Compound  Symmetry  Method  Luminous transmittance T_lum for a 10 nm thin film [%]
PrTh2Zn2B10C  R-3m  ML-r2SCAN meta-GGA  29
ZrZn  Cccm  ML-r2SCAN meta-GGA  25
Y2GaZn16  P-43m  ML-r2SCAN meta-GGA  11
LaIrGa2Si  I4mm  ML-r2SCAN meta-GGA  23
SrAgPtGe2  P4/nmm  ML-r2SCAN meta-GGA  41
Pd2Cu3Hg2  Cmmm  ML-r2SCAN meta-GGA  32
Y2Ti  P4/mmm  ML-r2SCAN meta-GGA  29
AlZn3NiPd7Pt  F-43m  ML-r2SCAN meta-GGA  25
ZrCa13Sb9  I-42d  ML-r2SCAN meta-GGA  50
Sc5TiRh6  Immm  ML-r2SCAN meta-GGA  40
CrFe2P2  P-3m1  ML-r2SCAN meta-GGA  24
Ni5NbCu6  Immm  ML-r2SCAN meta-GGA  16
YMo3B4  Pmm2  ML-r2SCAN meta-GGA  19
La2Pt4AlSn3  P-4m2  ML-r2SCAN meta-GGA  38
CaTaZnNi2  I-4m2  ML-r2SCAN meta-GGA  23
Y3WO3  C2/m  ML-r2SCAN meta-GGA  44